compound & functional & remark & work of separation per unit area [J/m2] \\
\hline
P4_2/mnm RuO2(100)/R-3m KLaTe2(0001) & ML-r2SCAN+rVV10 & this method failed a lab check & 0.50 \\
Fm-3m Ir(110)/Pbcm CaNb2O4(100) & ML-r2SCAN+rVV10 & this method failed a lab check & 2.52 \\
Fm-3m PbS(110)/Fm-3m ZrO2(110), fit 2 & ML-r2SCAN+rVV10 & this method failed a lab check & 0.92 \\
Pnma BaSi2O5(100) on I-4 ZnAl2Se4(100), fit 2 & ML-r2SCAN+rVV10 & this method failed a lab check & 0.15 \\